Machine-learning estimates, not calculations

{"formula": "wurtzite GaN", "sg": "P63mc", "case": "Ta occupying one Ga site and P at a site normally held by N side by side", "xc": "ML-predicted HSE06", "defect-pair binding energy for P_N(0) + Ta_Ga(+2) → P_N–Ta_Ga(+2) [eV]": 0.04}
{"formula": "alpha-Al2O3", "sg": "R-3c", "case": "first-neighbour pair formed by Ca on the Al sublattice and substitutional Li on the Al site", "xc": "ML-estimated HSE06", "binding energy in the neutral charge state [eV]": 1.48}
{"formula": "monoclinic HfO2", "sg": "P21/c", "case": "one I atom in place of a host O atom paired with Si at a site normally held by Hf at nearest-neighbour distance", "xc": "surrogate HSE06", "binding energy of the pair in charge state +7 [eV]": 2.26}
{"formula": "bulk hexagonal BN", "case": "W in place of one B atom next to a W_B substitution", "xc": "surrogate HSE06", "binding energy (positive if they attract) (W_B(0) + W_B(+1) → W_B–W_B(+1)) [eV]": 1.27}
{"formula": "c-Si", "case": "V_Si-Na_i complex", "xc": "surrogate HSE06", "binding energy (positive if they attract) (between neutral defects) [eV]": 1.45}
{"formula": "α-quartz SiO2", "case": "complex of B on the Si site and substitutional Re on the Si sublattice", "xc": "surrogate HSE06", "pair binding energy for a Fermi level at mid-gap [eV]": 1.44}
{"formula": "crystalline InGaZnO4, with Ga and Zn ordered in rows", "case": "nearest-neighbour pair of Be on the In sublattice and a single Be atom replacing In", "xc": "ML-estimated HSE06", "binding energy (positive if they attract) (Be_In(-1) + Be_In(0) → Be_In–Be_In(-1)) [eV]": 0.29}